Surrogate-model predictions

crystal, space group, case, theory, remark, result
diamond cubic Si, Fd-3m, interstitial Cu next to interstitial Ni, surrogate HSE06, -, "binding energy (Cuᵢ⁰ + Niᵢ⁰ -> (Cuᵢ-Niᵢ)⁰, isolated defects minus complex) 0.18 eV"
baddeleyite-type hafnium oxide, -, Nᵢ–V_{Hf} center, ML-HSE06, shallow levels aren't counted, (5-/3-) defect level below the bottom of the conduction band 1.44 eV
zinc-blende boron nitride, F4̄3m, "migration of the Br_{N}–V_{N} pair, 1- charge state", ML-estimated HSE06, -, migration barrier 7.4 eV
4H-silicon carbide, P6₃mc, Liᵢ–P_{C} center, surrogate HSE06, -, "binding energy (EF at the CBM, isolated defects minus complex) 0.9 eV"
HZO (HfZrO₄), Pc, "V_{Zr}–V_{Zr} center, ordered alloy", ML-estimated HSE06, shallow levels aren't counted, (6-/4-) defect level above the top of the valence band 2.48 eV
α-quartz silica, P3₂21, "bromine interstitial migration, 1- charge state", ML-estimated HSE06, -, migration barrier 0.23 eV
w-aluminum nitride, -, Mn_{Al}–Li_{Al} center, ML-predicted HSE06, shallow levels aren't counted, (2-/-) defect level above the top of the valence band 2.42 eV
ZB indium phosphide, -, F_{P}–Cl_{P} center, ML-HSE06, -, "binding energy (EF at the CBM, isolated defects minus complex) 0.73 eV"
monoclinic zirconia, P2₁/c, Fᵢ–Cuᵢ center, ML-predicted HSE06, shallow levels aren't counted, (+/2+) defect level above the top of the valence band 1.03 eV
θ-Al2O3, C2/m, As on Al's site next to Li on Al's site, surrogate HSE06, -, "binding energy (As_{Al}²⁺ + Li_{Al}⁰ -> (As_{Al}-Li_{Al})²⁺, isolated defects minus complex) 0.4 eV"
wurtzite gallium nitride, P6₃mc, Gaᵢ–W_{Ga} center, estimated HSE06, -, "binding energy (EF at the VBM, isolated defects minus complex) -3.4 eV"
diamond-cubic germanium, -, Sb_{Ge}–C_{Ge} center, ML-HSE06, shallow levels aren't counted, (-/0) defect level below the bottom of the conduction band 0.08 eV
cubic gallium arsenide, -, Fᵢ–Ta_{Ga} center, ML-HSE06, -, "binding energy (Ta_{Ga}⁰ + Fᵢ⁻ -> (Ta_{Ga}-Fᵢ)⁻, isolated defects minus complex) 0.39 eV"
bixbyite indium oxide, Ia3̄, Liᵢ–Mo_{In} center, ML-estimated HSE06, shallow levels aren't counted, (3+/4+) defect level above the top of the valence band 1.29 eV
monoclinic gallium oxide, -, Ta_{Ga}–Lu_{Ga} center, ML-estimated HSE06, -, "binding energy (Lu_{Ga}⁰ + Ta_{Ga}⁰ -> (Lu_{Ga}-Ta_{Ga})⁰, isolated defects minus complex) 0.16 eV"
C, Fd-3m, As on C's site next to interstitial N, estimated HSE06, -, "binding energy (As_{C}⁺ + Nᵢ⁻ -> (As_{C}-Nᵢ)⁰, isolated defects minus complex) 1.54 eV"
wurtzite zinc oxide, P6₃mc, Ti_{Zn}–Nb_{Zn} center, estimated HSE06, shallow levels aren't counted, (3+/4+) defect level above the top of the valence band 1.19 eV
bromellite (beryllium oxide), -, Si_{Be}–Cl_{O} center, ML-predicted HSE06, -, "binding energy (neutral pair from neutral constituents, isolated defects minus complex) 2.05 eV"